Within ML-r2SCAN+rVV10 and r2SCAN, Sr4BiAsO in I4mm is found to have a longitudinal d_max of 9.4 pC/N.

Within ML-DFT (r2SCAN), tetragonal intermetallic BaLaAg2 in #123 is found to have an imaginary part of the dielectric constant due to interband transitions at 3 eV of 7.8.